Estimated by a model fitted to DFT

We ran ML-estimated r²SCAN on interstitial Au (Auᵢ) diffusion in zircon-type HfSiO₄ (space group I4₁/amd, no. 141) (q = +3) and found that its migration barrier is 0.9 eV.